ML estimates for materials that may not exist:

When the PbTiO3/LaGaO3 heterojunction, strained to BiLuO3 (001) is calculated with an ML model of a dielectric-dependent hybrid + SOC (remark: this method failed a lab check), the electron barrier from the first layer into the second is 1.8 eV.
When the BiSc0.75Al0.25O3/BaSnO3 heterojunction, strained to SrZr0.5Ti0.5O3 (001) is calculated with an ML model of a dielectric-dependent hybrid + SOC (remark: this method failed a lab check), the electron barrier from the first layer into the second is -1.3 eV.
We ran an ML model of a dielectric-dependent hybrid + SOC on the β-Ga1.5In0.5O3/β-In0.5Al0.5GaO3 heterojunction, strained to β-Al1.5In0.5O3 (−201) (remark: this method failed a lab check) and found that its electron barrier from the first layer into the second is 0.3 eV.
We ran an ML model of a dielectric-dependent hybrid + SOC on the β-Ga2O3/β-Al1.25In0.5Ga0.25O3 heterojunction, strained to β-Al0.5In0.25Ga1.25O3 (001) (remark: this method failed a lab check) and found that its electron barrier from the first layer into the second is 0.5 eV.
When the BaTiO3/Na0.5K0.5SbO3 heterojunction, strained to La0.5Bi0.5ScO3 (001) is calculated with an ML model of a dielectric-dependent hybrid + SOC (remark: this method failed a lab check), the electron barrier from the first layer into the second is -1.8 eV.
When β-In0.5Ga1.5O3/β-AlIn0.5Ga0.5O3 on β-Al0.5Ga1.5O3(001) is calculated with an ML model of a dielectric-dependent hybrid + SOC (remark: this method failed a lab check), the electron barrier from the first layer into the second is 0.5 eV.
We ran an ML model of a dielectric-dependent hybrid + SOC on BiAlO3/AgNbO3 on NdGaO3(001) (remark: this method failed a lab check) and found that its electron barrier from the first layer into the second is -0.4 eV.
We ran an ML model of a dielectric-dependent hybrid + SOC on the NaTaO3/PbSnO3 heterojunction, strained to La0.5Bi0.5InO3 (001) (remark: this method failed a lab check) and found that its electron barrier from the first layer into the second is -0.4 eV.
When the Ba0.5Ca0.5Hf0.25Ti0.75O3/Pb0.5Sr0.5TiO3 heterojunction, strained to NdScO3 (001) is calculated with an ML model of a dielectric-dependent hybrid + SOC (remark: this method failed a lab check), the electron barrier from the first layer into the second is 0.0 eV.
When β-Al0.75In0.25GaO3/β-Al1.25In0.25Ga0.5O3 on β-Ga2O3(010) is calculated with an ML model of a dielectric-dependent hybrid + SOC (remark: this method failed a lab check), the electron barrier from the first layer into the second is 0.2 eV.
When the β-Al1.25In0.5Ga0.25O3/β-In0.25Al0.75GaO3 heterojunction, strained to β-Al0.75In0.5Ga0.75O3 (010) is calculated with an ML model of a dielectric-dependent hybrid + SOC (remark: this method failed a lab check), the electron barrier from the first layer into the second is 0.1 eV.
When the β-Al0.25In0.25Ga1.5O3/β-In0.5Al0.5GaO3 heterojunction, strained to β-Al0.5In0.25Ga1.25O3 (010) is calculated with an ML model of a dielectric-dependent hybrid + SOC (remark: this method failed a lab check), the electron barrier from the first layer into the second is -0.1 eV.